Properties predicted by machine learning (not first-principles results).

Formula  Space group  Functional  Remark  Result
Hg3Ga2Se6  C2, No. 5  ML-r²SCAN  -  electronic permittivity by r2SCAN 8.7
Sc8Ni7O24  P-1  ML-r²SCAN  -  bulk modulus 195 GPa
Si20.8Sr11.5Ti4.8O62.8 glass  -  an ML model of a learned potential  -  density 3.19 g/cm³
Ge/AlAs0.75P0.1875Sb0.0625 on a (110) Si0.75Ge0.25 substrate  -  ML-HSE06 + SOC  this method failed a lab check  hole barrier from the first layer into the second 1.16 eV
Rb3LiBe2F8  P21/c, No. 14  ML-r²SCAN  -  static permittivity 6.37
Cu2FeHgGa2Se2  C2, No. 5  ML-HSE06+D3  -  energy of formation -0.16 eV per atom
Pd (100) contact to 1L HfSe2  -  ML-r2SCAN+rVV10  -  unrelaxed work of separation 1.36 J/m²
Ru (0001) contact to 1L MoSSe (S side down)  -  ML-r2SCAN+rVV10 with HSE06 band edges  this method failed a lab check  electron barrier 0.64 eV